Q: What does ML-r2SCAN+rVV10 with HSE06 band edges give for P63/mmc GaS(0001) on R-3c Al2O3(11-23)?
A: The valence offset (film less substrate) is 0.96 eV.